Approximate values: calculated results with some random noise added.

With approximate HSE06, the dopant energy in bulk In₀.₂₅Ga₀.₇₅As relative to bulk GaAs for B_Ga or B_In at the In₀.₂₅Ga₀.₇₅As/GaAs(001) interface (1.56×10¹⁴ cm⁻²) is about 0.01 eV.
Density functional theory with approximate HSE06 puts the metastable transition level ε(2−/3−) measured from the VBM for a pair made of O substituting for N and Si on the N site (O_N–Si_N) in β-silicon nitride (P6₃/m) at 5.97 eV.
The approximate r2SCAN data give the transition level ε(−/2−) measured from the VBM for a pair made of Si substituting for Al and an As-site vacancy (Si_Al–V_As) in zinc-blende aluminum arsenide (F4̄3m) (remark: Si_Al–v_As(-2) can rearrange into a lower defect; Si_Al–v_As can rearrange into a lower defect; at or just beyond a band edge in HSE06) as 2.11 eV.
The approximate HSE06 with spin–orbit coupling functional places the ΔE_c (second layer relative to the first layer) for the InAsP (P fraction 0.25)/InGaAs (In fraction 0.9375) heterojunction, coherently strained to (001)-oriented GaSb at about 0.05 eV.
We report the approximate HSE06 with spin–orbit coupling ΔE_c (second layer relative to the first layer) for Si0.75Ge0.25/Si0.125Ge0.875 on Si0.75Ge0.25(001) as about 0.27 eV.
The value we adopt for the approximate r²SCAN+rVV10 with HSE06 band edges ΔE_v (film relative to the substrate) of the NaInSe₂(011̄2) (R3̄m)/Sb₂TeSe₂(0001) (R3m) interface is -1.33 eV.
Method: approximate HSE06 (Ansatz, on a learned potential's structure, mesh ang: 12); property: ΔE_seg per defect; structure: a Σ27(552) grain boundary in W (structure 2) with F substituted at the loose site and H at the tight site; value: about -0.96 eV.
If you need the lowest obtained energy ΔE_min at 4.29 Å defect spacing and charge -1, measured from the closest-pair configuration for a pair made of F substituting for O and Li substituting for Ga (F_O–Li_Ga) in β-gallium oxide (C2/m), approximate r2SCAN gives 0.81 eV.
Within approximate r2SCAN, the site energy when replacing silicon in the interior of Si₀.₇₅Ge₀.₂₅, with the main interface site taken as zero for the Si-on-Si₀.₇₅Ge₀.₂₅(001) heterojunction with S incorporated on an interfacial Ge or Si lattice site (1.66×10¹⁴ cm⁻²) (remark: the alloy is an ordered stand-in) comes to about 0.07 eV.
